# ML estimates for known or invented materials (not first-principles results)

Calculations on a Zn-for-Be substitution in orthorhombic BeHg2Te3 in Cmc21 with ML-r2SCAN+rVV10 with HSE06 band edges (remark: further charges may be stable) yield a transition level above valence band (+1/0) of 0.01 eV.

Calculations on a neutral N-site vacancy in rhombohedral HfSrN2 in R-3m (in the nitrogen-rich limit) with ML-r2SCAN yield a defect formation energy of 2.83 eV.

Calculations on amorphous silicon scandium oxynitride (Sc/(Si+Sc) = 0.15, N/(N+O) = 0.37) with ML-HSE06 (remark: a learned potential made the glass) yield an estimated gap with tail states of 4.24 eV.

Calculations on monoclinic PtSF2 in P21/c with ML-r2SCAN+rVV10 yield an estimated band gap of 1.07 eV.

With ML-r2SCAN, we obtain for orthorhombic InAu2La in Pmma a resistivity at 300 K of 45.2 μΩ cm.

Calculations on amorphous Si0.68La0.32O1.84 with ML-r2SCAN (remark: a learned potential made the glass) yield a formation energy of -3.19 eV/atom.

Calculations on β-AlGaO3/β-Al0.75Ga1.25O3 on β-Sc2O3(−201) with an ML model of a dielectric-dependent hybrid + spin-orbit coupling (remark: this method failed a lab check) yield an electron barrier from the first layer into the second of -0.24 eV.

With ML-r2SCAN on a learned potential's paths, we obtain for V_{Li} migration in trigonal In2Li6O in P-3m1 (path: the easiest) a migration barrier of 0.28 eV.

With ML-r2SCAN+rVV10, we obtain for amorphous Ti59Co41 oxynitride with 58% N (remark: a learned potential made the glass) a density of 4.75 g/cm³.

With ML-r2SCAN, we obtain for dilute-limit Cu incorporation in α-Ta a heat of solution from its element of 0.69 eV.

With ML-r2SCAN+rVV10, we obtain for K2ScAcTe4 in P2/m a hole mass of 0.64 m_e.

With ML-r2SCAN with HSE06 band edges, we obtain for the VZn3–diamond (001) interface (remark: this method failed a lab check) an electron barrier of 4.18 eV.

Calculations on Li on Zn's site in CdZnS2 in P-4m2 with ML-HSE06 (remark: further charges may be stable) yield a transition level above valence band (0/-1) of 0.15 eV.

Calculations on amorphous Te0.93Sb0.07 with ML-r2SCAN+D3 (remark: a learned potential made the glass) yield a formation energy of 0.09 eV/atom.

Calculations on amorphous silicon boron oxynitride (B/(Si+B) = 0.37, N/(N+O) = 0.46) with ML-r2SCAN+rVV10 (remark: a learned potential made the glass) yield a Young's modulus of 114 GPa.

With ML-r2SCAN+rVV10 with HSE06 band edges, we obtain for monolayer GaTe on Ni(111) (remark: this method failed a lab check) an electron barrier of 0.70 eV.